Predictions of a model fitted to DFT

When amorphous Si0.79B0.21O1.03N0.58 is calculated with ML-r2SCAN with HSE06's shift (remark: a learned potential made the glass; this method failed a lab check), the predicted Tauc gap is 5.35 eV.